Surrogate-model predictions

Calculations on a MgCu₂ (110)/NaHF₂ (011̄2) stack with ML-predicted r2SCAN+rVV10 (remark: this method failed a lab check: work of separation) yield a work of separation of 0.58 J/m2.

With ML-predicted r2SCAN+rVV10, we obtain for P213 PdGa(100) on Fm-3m PbS(100) (remark: this method failed a lab check: work of separation) a work of separation of 0.9 J/m2.

With ML-predicted r2SCAN+rVV10, we obtain for P4/nmm TaMoN(001) on P63/mmc Ti3SiC2(10-12) a work of separation of 2.6 J/m2.

Calculations on F-43m CuBr(111)A on Fm-3m Li3Sb(111) with ML-predicted r2SCAN+rVV10 yield a work of separation of 0.74 J/m2.